Machine-learning estimates, not calculations

At the estimated r²SCAN+rVV10 level, a film of orthorhombic AuSn4(010) on orthorhombic BiF3(010) (remark: this method failed a lab check: work of separation) shows a work of separation (WoS) of 0.3 J m-2.
At the estimated r²SCAN+rVV10 level, P-6m2 TaN(11-20) on R-3m PtCoO2(0001) shows a work of separation (WoS) of 5.9 J m-2.
At the estimated r²SCAN+rVV10 level, a film of hexagonal LiPd(10-11) on trigonal GeO2(10-10) (remark: this method failed a lab check: work of separation) shows a work of separation (WoS) of 3.4 J m-2.
At the estimated r²SCAN+rVV10 level, P6/mmm YSi2(10-10) on Fd-3m Co3O4(100) (remark: this method failed a lab check: work of separation) shows a work of separation (WoS) of 3.9 J m-2.